formula & method & remark & Young's modulus [GPa] \\
\hline
amorphous Hf47N53 at 2.550 g/cm³ & ML-r2SCAN+rVV10 & a learned potential made the glass & 223 \\
a-Hf0.45Y0.27Ta0.15Ti0.13O1.94 & ML-r2SCAN+rVV10 & a learned potential made the glass & 128 \\
a-Sn0.45Si0.24W0.22Ga0.09O2.175 & ML-r2SCAN+rVV10 & a learned potential made the glass & 74 \\
a-B0.57Si0.43O1.715 & ML-r2SCAN+rVV10 & a learned potential made the glass & 35.7 \\
a-Sn0.33W0.29Zn0.19Ga0.19O2.005 & ML-r2SCAN+rVV10 & a learned potential made the glass & 80 \\
a-SiAlOxNy (Si:Al = 54:46, O:N = 69:31) & ML-r2SCAN+rVV10 & a learned potential made the glass & 151 \\
a-Ta0.37Ti0.34Si0.29O2.185 & ML-r2SCAN+rVV10 & a learned potential made the glass & 84 \\
amorphous Al49Ba34Lu17 oxide & ML-r2SCAN+rVV10 & a learned potential made the glass & 72 \\